Machine-learning estimates, not calculations

Crystal, Theory, Ideal work of separation [J/m2]
cubic YPt3(111) with a cubic YNi2(111) overlayer, estimated r²SCAN+rVV10, 3.41
cubic TmNiSb(110) with a monoclinic BaBiO3(111) overlayer, estimated r²SCAN+rVV10, 2.87
hexagonal Zr5Si3(10-10) with a cubic Nb(110) overlayer, estimated r²SCAN+rVV10, 4.5
cubic Pt(110) with an orthorhombic Cr3C2(001) overlayer, estimated r²SCAN+rVV10, 5.11